Surrogate-model predictions

orthorhombic CrB$_4$(001) grown on trigonal AlPO$_4$(10-10) by ML-r2SCAN+rVV10 (remark: this method failed a lab check: work of separation) => interface separation energy 1.01 J m-2
P6/mmm MgB2(10-11) on Im-3m Ta(111) by ML-r2SCAN+rVV10 => interface separation energy 3.58 J m-2
tetragonal Pt$_2$Si(100) grown on orthorhombic Li$_3$PO$_4$(101) by ML-r2SCAN+rVV10 (remark: this method failed a lab check: work of separation) => interface separation energy 0.7 J m-2
cubic LaNi$_2$(111) grown on cubic SrO(100) by ML-r2SCAN+rVV10 (remark: this method failed a lab check: work of separation) => interface separation energy 0.89 J m-2
orthorhombic PtSi(011) grown on cubic BaNbO$_3$(110) by ML-r2SCAN+rVV10 => interface separation energy 1.58 J m-2
cubic Ti$_3$AlC(100) grown on tetragonal Ni$_2$B(110) by ML-r2SCAN+rVV10 => interface separation energy 4.15 J m-2
P-3m1 SiTe2(0001) on C2/m Hf2Te(001) by ML-r2SCAN+rVV10 => interface separation energy 1.04 J m-2
rhombohedral MoB$_2$(10-14) grown on tetragonal LaCuOS(001) by ML-r2SCAN+rVV10 (remark: this method failed a lab check: work of separation) => interface separation energy 1.78 J m-2
cubic Ge(100) grown on tetragonal Ca$_4$As$_2$O(001) by ML-r2SCAN+rVV10 => interface separation energy 0.98 J m-2
hexagonal Cd(0001) grown on cubic HoMg(100) by ML-r2SCAN+rVV10 => interface separation energy 1.89 J m-2
P63/mmc WB2(10-12) on P63/mmc Be(0001) by ML-r2SCAN+rVV10 => interface separation energy 3.06 J m-2
F-43m ZnTe(100) on Pm-3m BaZrO3(100) by ML-r2SCAN+rVV10 => interface separation energy 1.04 J m-2
P42/mnm IrO2(110) on Fm-3m RbCl(100) by ML-r2SCAN+rVV10 (remark: this method failed a lab check: work of separation) => interface separation energy 0.8 J m-2
tetragonal La$_2$BiO$_2$(103) grown on tetragonal TiSb$_2$(101) by ML-r2SCAN+rVV10 => interface separation energy 1.13 J m-2
P-43m Cu3TaTe4(100) on F-43m LiZnP(110) by ML-r2SCAN+rVV10 => interface separation energy 0.67 J m-2
CuAl2-structured Ta$_2$B(101) covered by Al$_3$Sc(111) by ML-r2SCAN+rVV10 (remark: this method has passed no lab check, and failed one on pairs that react) => work of interfacial separation per unit area 3.73 J m-2